Machine-learning estimates, not calculations

## bulk hexagonal BN, F on N's site next to Sn on B's site
surrogate HSE06 results
binding energy for F_N(0) + Sn_B(+1) → F_N–Sn_B(+1): 4.07 eV

## 3C-SiC, substitutional Cl on the C sublattice beside substitutional C on the Si sublattice
ML-estimated HSE06 results
binding energy for C_Si(0) + Cl_C(+3) → C_Si–Cl_C(+3): 1.36 eV

## monoclinic ZrO2 (P21/c), Cu_i defect adjacent to Nb at a site normally held by Zr
ML-estimated HSE06 results
binding energy (positive if they attract) (Nb_Zr(-1) + Cu_i(-1) → Nb_Zr–Cu_i(-2)): 0.15 eV

## CuAu-type InGaAs2, Mo_Ga-Se_As complex, an ordered alloy
estimated HSE06 results
binding energy (positive if they attract) (Mo_Ga(0) + Se_As(+1) → Mo_Ga–Se_As(+1)): 0.17 eV

## rutile GeO2 (P42/mnm), complex of substitutional F on the O site and Ta substituting for Ge at nearest-neighbour separation
ML-estimated HSE06 results
remark: shallow levels aren't counted
+2/0 thermodynamic level (from VBM): 3.66 eV

## monoclinic HfO2, nearest-neighbour pair of Be on the Hf sublattice and one Ca atom in place of a host Hf atom
ML-predicted HSE06 results
complex binding energy for total charge +1: 1.53 eV

## wurtzite GaN, Zr substituting for Ga paired with a Be atom at an interstitial site
surrogate HSE06 results
defect-pair binding energy for Zr_Ga(+1) + Be_i(+2) + 2 e⁻ → Zr_Ga–Be_i(+1): -0.08 eV

## monoclinic Ga2O3, Ag_Ga substitution paired with substitutional Sc on the Ga sublattice
ML-predicted HSE06 results
remark: shallow levels aren't counted
+2/+1 level, VBM-referenced: 0.15 eV

## wurtzite ZnO (P63mc), complex of the As_Zn substitutional defect and Cu substituting for Zn at nearest-neighbour separation
ML-HSE06 results
remark: shallow levels aren't counted
E(+3/+2) − E_VBM: 1.07 eV

## HfSiO4 (I41/amd), Sn at a site normally held by Hf and one Fe atom in place of a host Hf atom side by side
ML-estimated HSE06 results
remark: shallow levels aren't counted
+1/0 charge-state transition energy above the VBM: 0.72 eV

## C (Fd-3m), Te hopping via vacancies, diamond-cubic, on C's site, paired with a vacancy of C, charge +1
ML-r2SCAN results
long-range migration barrier: 10.53 eV

## Si-I, Se substituting for Si in the first coordination shell of Na at an interstitial site
ML-predicted HSE06 results
binding energy associated with Se_Si(0) + Na_i(+1) + e⁻ → Se_Si–Na_i(0): 0.57 eV

## hexagonal La2O3, Li-on-La substitution in the first coordination shell of C substituting for La
ML-estimated HSE06 results
binding energy (positive if they attract) (Fermi level at the conduction band's bottom): -0.88 eV

## InGaZnO4 (P2/m), Al on Zn's site next to Sn on Zn's site, an ordered alloy
ML-predicted HSE06 results
binding energy (positive if they attract) (Fermi level at mid-gap): -0.61 eV

## SiGe (F-43m), diffusing S interstitials in charge state -2, ordered zinc-blende
surrogate HSE06 results
migration barrier: 1.34 eV

## Si₂N₂O (disilicon dinitride oxide) (Cmc2₁, no. 36), complex formed by an interstitial vanadium atom and lanthanum on the silicon site
ML-predicted HSE06 results
complex binding energy for (La_Si–vanadiumᵢ)⁰ from La_Si⁻ + vanadiumᵢ⁺ (positive means attraction): 1.47 eV

## germanium, P on Ge's site next to Ti on Ge's site
ML-estimated HSE06 results
pair binding energy (P_Ge(+1) + Ti_Ge(0) → P_Ge–Ti_Ge(+1)): 0.24 eV

## wurtzite AlN, nearest-neighbor pair of a C atom at an interstitial site and substitutional Na on the Al sublattice
ML-estimated HSE06 results
binding energy with the Fermi level at mid-gap: 1.6 eV

## rutile SnO2 (P42/mnm), Sc at a site normally held by Sn immediately neighbouring substitutional Be on the Sn site
ML-estimated HSE06 results
stabilization energy of the pair in Be_Sn(0) + Sc_Sn(0) → Be_Sn–Sc_Sn(0): 1.26 eV

## bixbyite In2O3 (Ia-3), complex of W substituting for In and the Hf-on-In substitution at nearest-neighbour separation
surrogate HSE06 results
remark: shallow levels aren't counted
transition level for +4/+3 relative to the VBM: 2.22 eV

## ZnS (F-43m), F migration by the vacancy mechanism, zinc-blende, on S's site, paired with a vacancy of S, charge +3
ML-HSE06 results
migration barrier: 1.55 eV

## alpha-quartz SiO2 (P3221), F_O-K_i pair
ML-HSE06 results
pair binding energy at total charge 0: 1.78 eV

## HfZrO4 (Pc), one Li atom in an interstitial position and Sr substituting for Zr side by side, an ordered alloy
estimated HSE06 results
binding energy evaluated at the conduction band's bottom: 0.22 eV

## CaF2 (Fm-3m), Co_i defect next to the Ca monovacancy
ML-HSE06 results
binding energy evaluated at the conduction band's bottom: -0.25 eV

## ZB InP, Se at a site normally held by P and Li occupying one In site side by side
ML-HSE06 results
binding energy with pair and constituents neutral: 1.97 eV

## zinc-blende AlAs (F-43m), Cl interstitial adjacent to substitutional Zn on the Al site
ML-predicted HSE06 results
remark: shallow levels aren't counted
0/-2 level relative to the VBM: 1.66 eV

## rhombohedral LaAlO3 (R-3c), vacant O site beside Ti at an Al site
surrogate HSE06 results
remark: shallow levels aren't counted
(+3/+2) level measured from the valence band maximum: 3.32 eV

## wurtzite BeO, Cl_O with a neighbouring V_O carrying total charge +3
surrogate HSE06 results
migration energy: 2.66 eV

## zinc-blende GaAs, Ge on Ga's site next to N on As's site
ML-predicted HSE06 results
remark: shallow levels aren't counted
E(0/-1) − E_VBM: 1.13 eV

## MgO (Fm-3m), interstitial Cl [-1], rock-salt
estimated r2SCAN results
migration barrier: 1.63 eV

## α-Al2O3 (R-3c), tin substituting for aluminum next to interstitial chromium
estimated HSE06 results
binding energy with the Fermi level at the conduction band's bottom: 0.71 eV